Rough figures, taken from calculations and perturbed at random

At the approximate hybrid DFT (HSE06) level, La on Hf's site next to Y on Zr's site in HfZrO4 (Pc) (an ordered alloy) shows a transition level above valence band (0/-2) of 0.63 eV.

At the approximate hybrid DFT (HSE06) level, the B_Ga–Beᵢ center in α-GaN shows a binding energy (positive if they attract) (between neutral defects) of 1.27 eV.

According to approximate hybrid DFT (HSE06), the Si_Hf–V_Hf center in monoclinic HfO₂ (P2₁/c) (remark: the host may rearrange around Si_Hf–v_Hf(0); Si_Hf–v_Hf can rearrange into a lower defect) has a transition level above valence band (0/-3) of 2.09 eV.

At the approximate hybrid DFT (HSE06) level, V_Al-mediated Si_Al diffusion in wurtzite AlN (q=-2) shows a migration barrier (within the (0 0 1) plane) of 3.98 eV.

At the approximate hybrid DFT (HSE06) level, the C_O–N_O center in alpha-quartz SiO₂ (P3₂21) shows a transition level above valence band (+1/0) of 3.69 eV.

According to approximate DFT (r2SCAN), Pd diffusing interstitially in β-Ga₂O₃ (q=+2) has a migration barrier (along [0 1 0]) of 0.97 eV.

At the approximate hybrid DFT (HSE06) level, the N_O–N_O center in theta-Al₂O₃ shows a binding energy (positive if they attract) (Fermi level at the conduction band's bottom) of -0.66 eV.